According to ML-r2SCAN, cubic Zr4Sc3Ni7Ir4 (F-43m, No. 216) has an electronic density of states at the Fermi level N(EF) of 0.61 per eV per atom.
According to ML-r2SCAN, tetragonal MnFeAl5 (P4/mmm, No. 123) has a second-order elastic constant C13 of 67 GPa.
According to ML-r2SCAN+U, orthorhombic SiSbO3 (Pnma, No. 62) has a total magnetic moment per atom of 0.001 μB per atom.
According to ML-r2SCAN+rVV10 shifted to the HSE06 gap, orthorhombic Ba2SiSe4 (Ama2, No. 40) has a reciprocal dispersive power of 15.1.